Machine-learning estimates, not calculations

When ZrB$_{12}$ (111)/Cu$_3$Au (100) is calculated with ML-predicted r²SCAN+rVV10, the ideal work of separation (W$_{sep}$) is 4.1 J/m^2.

We ran ML-predicted r²SCAN+rVV10 on Ca (001) bonded to Y-ended YB$_2$ (0001) (remark: this method has passed no lab check, and failed one on pairs that react) and found that its separation work is 1.27 J/m^2.

We ran ML-predicted r²SCAN+rVV10 on WN (0001)/Pd$_{16}$S$_7$ (110) and found that its ideal work of separation (W$_{sep}$) is 4.07 J/m^2.

When ScPd$_3$ (110)/LaScO$_3$ (100) is calculated with ML-predicted r²SCAN+rVV10 (remark: this method failed a lab check: work of separation), the ideal work of separation (W$_{sep}$) is 2.15 J/m^2.

When Nb (110)/Ag$_2$BaS$_2$ (0001) is calculated with ML-predicted r²SCAN+rVV10 (remark: this method failed a lab check: work of separation), the ideal work of separation (W$_{sep}$) is 1.91 J/m^2.

We ran ML-predicted r²SCAN+rVV10 on P63/mmc Hf2S(0001) on P21/m HfTe3(001) and found that its ideal work of separation (W$_{sep}$) is 2.41 J/m^2.

When NbRh$_3$ (110)/K$_3$Bi (0001) is calculated with ML-predicted r²SCAN+rVV10 (remark: this method failed a lab check: work of separation), the ideal work of separation (W$_{sep}$) is 1.61 J/m^2.

When Hf (0001)/cubic GaN (110) is calculated with ML-predicted r²SCAN+rVV10 (remark: this method failed a lab check: work of separation), the ideal work of separation (W$_{sep}$) is 3.61 J/m^2.